Values estimated by a neural network for materials that may not exist (not first-principles results)

[ML-r2SCAN meta-GGA] Y-Cu compound Y8Cu (I4/mmm, No. 139): bare plasma frequency ωpl = 1.98 eV
[ML-r2SCAN meta-GGA] Mo with Cr in solid solution (450 K): segregation free energy at grain boundaries (ΔF_seg) = -0.44 eV
[ML-r2SCAN, quasi-harmonic to first order] Ca-In-Cu-Sn compound CaIn2Cu12Sn (P3m1, No. 156): mean linear thermal expansion coefficient at room temperature from r2SCAN = 18.2 ppm/°C
[ML-r2SCAN+rVV10] amorphous 59ZrO2–21TiO2–20BaO (mol%) (remark: a learned potential made the glass): gravimetric density = 5.09 g cm⁻³
[ML-HSE06 hybrid DFT] bismuth tantalum oxide Bi3TaO7 (C2221, No. 20): clamped-ion dielectric permittivity ε(∞) = 5.65
[ML-r2SCAN+rVV10] double-layer Ta2CS2 (remark: this method failed a lab check): interlayer separation energy = 0.385 J/m²
[ML-r2SCAN+rVV10] SeOF2 (Pca21, No. 29): mh = 3.4 m0
[ML-r2SCAN+rVV10] amorphous Si9Ge7Te65Se19 (remark: a learned potential made the glass): modulus of elasticity in tension = 17.3 GPa